GdNi2Sc2 (space group I4/mmm) was studied in ML-r2SCAN, where its B0 equals 82 GPa.
Within ML-r2SCAN, Al12La2Ni7 (space group P2_13) is found to have a G of 72 GPa.
Pd(111) on TaN-ended TaN(11−21) (ε-TaN structure) was studied in ML-r2SCAN+rVV10 (remark: this method failed a lab check), where its interfacial work of separation equals 3.58 J/m2.
Within ML-r2SCAN+rVV10, amorphous Hf0.58Al0.42O1.634N0.104 (remark: a learned potential made the glass) is found to have an E of 158 GPa.
Within ML-PBEsol, BiRhTi(112) surface (space group Pnma) is found to have an electron work function of 4.18 eV.
Within ML-r2SCAN, BiGaSe(001) surface (space group Pnma) is found to have a surface energy σ of 0.21 J/m2.
CdAl2SiSb4 (space group I-42m) was studied in ML-r2SCAN+rVV10, where its G equals 29.1 GPa.
Within ML-r2SCAN with HSE06's shift, amorphous (La2O3)0.67(Nb2O5)0.22(Y2O3)0.11 (remark: a learned potential made the glass; this method failed a lab check) is found to have an estimated optical gap E_opt from Tauc extrapolation of 4.68 eV.
Within ML-HSE06, C3H9SeBr (space group P2_1/m) is found to have an estimated Eg of 4.92 eV.
the Pnnm RuAs2(010)/P6_3/mmc MoS2(0001) interface was studied in ML-r2SCAN+rVV10 with HSE06 band edges, where its valence band offset of RuAs2 with respect to MoS2 equals -0.21 eV.
amorphous (SiO2)0.96(MgO)0.04 was studied in ML-r2SCAN (remark: a learned potential made the glass), where its estimated band gap including tail states equals 5.04 eV.
Within ML-r2SCAN with HSE06 band edges, Y2Au on a SiGe(001) substrate (remark: this method failed a lab check) is found to have a Schottky barrier height for electrons of 0.24 eV.
Hf2Ni on an InGaAs2(110) substrate was studied in ML-r2SCAN with HSE06 band edges (remark: this method failed a lab check), where its Schottky barrier height for electrons equals -0.16 eV.
Ti2N on a Ga2AsSb(110) substrate was studied in ML-r2SCAN with HSE06 band edges (remark: this method failed a lab check), where its Schottky barrier height for electrons equals 0.07 eV.
Within ML-r2SCAN, amorphous Sr0.44Hf0.2Al0.19Si0.17O1.084N0.254 (remark: a learned potential made the glass) is found to have an ε(0) of 12.3.
Within ML-r2SCAN, Al7Mn5Zr (space group P3m1) is found to have a G of 79 GPa.
Within ML-vdW-DF-cx, As2P4Se3Te6 (space group Cccm) is found to have an E_f of 0.04 eV/atom.
The (01-18) surface of Ba3Ni7C2 (space group R-3m) was studied in ML-r2SCAN, where its r2SCAN-calculated nitrogen adsorption energy ΔE_N equals -1.03 eV.
HfPdRhZn(110) surface (space group F-43m) was studied in ML-PBEsol, where its surface energy σ equals 1.65 J/m2.
Titanium dissolved at low concentration in Ga (space group I4/mmm) was studied in ML-r2SCAN, where its solution energy relative to the elemental solute equals -0.96 eV.
ZrB2 on an α-Ga2O3(0001) substrate was studied in ML-r2SCAN, where its interface energy per unit area equals -1.96 J/m2.
the Mg impurity in Cu at T = 850 K was studied in ML-r2SCAN, where its segregation free energy at grain boundaries (ΔF_seg) equals -0.44 eV.
Within ML-r2SCAN, Pt5Sr (space group Cmmm) is found to have a B0 of 174 GPa.
Ca3CrO4 (space group P2/m) was studied in ML-r2SCAN, where its B0 equals 123 GPa.
Within ML-r2SCAN+rVV10 with HSE06 band edges, P42/mnm GeO2(100) on Imma SiB3(010) is found to have a valence band offset of GeO2 with respect to SiB3 of -2.63 eV.
BiAsTe3 (space group R3m) (at 300 K) was studied in ML-r2SCAN+rVV10, where its lattice thermal conductivity κ_pure of isotopically pure material equals 1.13 W m⁻¹ K⁻¹.
Within an ML model of the study of adsorption in HSE06+D4 (starting from r2SCAN's structures), ScSnTi2(150) surface (space group Cmcm) is found to have a CO adsorption energy (HSE06+D4) of -3.40 eV.
Ge3Ru4SO16 (space group P21/m) was studied in ML-r2SCAN (remark: without LO-TO splitting), where its highest-frequency Γ mode without LO–TO splitting equals 900 cm⁻¹.
LaPt2 on N-terminated diamond(110) was studied in ML-r2SCAN with HSE06 band edges (remark: this method failed a lab check), where its Schottky barrier height for electrons equals 2.67 eV.
Interstitial H in Se (space group P3121) was studied in ML-r2SCAN+rVV10 with HSE06 band edges (remark: further charges may be stable), where its ε(1-/0) − Ev equals 0.85 eV.
NbTe8V7 (space group C2/m) was studied in ML-r2SCAN+rVV10, where its B0 equals 61 GPa.
An interstitial Li atom (Li_i) in Bi2O3 (space group P2_1/c) (growth conditions giving the lowest defect formation energy) was studied in ML-r2SCAN with HSE06 band edges (remark: further charges may be stable), where its energy of defect formation with the Fermi level at the gap centre equals 0.66 eV.